Estimates, from a fitted model

For each compound: ML-estimated Debye temperature Θ_D [kelvins]; ML-estimated bulk modulus K [gigapascals]
MgAl is 407 52
Zn₀.₂Sn₀.₉₆O₀.₀₄Te₀.₈ is 173 34
Ce₂Mg₃Ag₃As₅ is 256 63
BiRhSe0.3S0.7 is 275 120
Ti₆IrSiC₄ is 611 200
Cd₃Zr₂Te₆ is 163 31
BaRu3 is 186 90
TaSe1.4S0.6 is 203 48
PrP₁₃ (Fm3̄c, no. 226) is 357 38
Li0.475Na0.475Pd1.86S2 (I4/mmm) is 239 71
CaCd₂Si₂ (I4/mmm, no. 139) is 304 60
Ho0.95Lu0.05CrGe3 is 289 90
SeGa₄Co is 303 80
Li₀.₁₅LaCu₁.₈₅Ge₂ is 348 90
Y₁₁Al₁.₃₁Ni₀.₆₉ is 243 46
CoH₂Te₂ is 191 23